# Output of a DFT surrogate for known or invented materials (not calculations)

| compound | space group | functional | vacuum work function [eV] |
|---|---|---|---|
| CuTi5P3(0001) surface | No. 193 | ML-r²SCAN+rVV10 | 3.44 |